# Output of a DFT surrogate for materials that may not exist

* ML α-In2Se3 (tetrahedral In down)/Ni(100) interface: ML-r2SCAN+rVV10 unrelaxed work of separation 3.63 J/m²
* monolayer MoS2 on TiC(100): ML-r2SCAN+rVV10 unrelaxed work of separation 0.47 J/m²